Estimated by a model fitted to DFT

{"compound": "MoO2(100) (P4_2/mnm) on CuAl2(211) (I4/mcm)", "method": "estimated r2SCAN+rVV10", "W_sep [J/m2]": 1.6}
{"compound": "Y(0001) bonded to rutile-type TiO2(101)", "method": "estimated r2SCAN+rVV10", "remark": "this method failed a lab check: a work of adhesion's change between two substrates", "W_sep [J/m2]": 3.1}